ML estimates for materials that may not exist:

ML-r²SCAN+rVV10 run on monolayer GeS on Ru(10-10) finished: unrelaxed work of separation W_sep = 3.76 J/m²
ML-r²SCAN+rVV10 run on TaC(100) contact to monolayer GaS finished: unrelaxed work of separation W_sep = 0.70 J/m²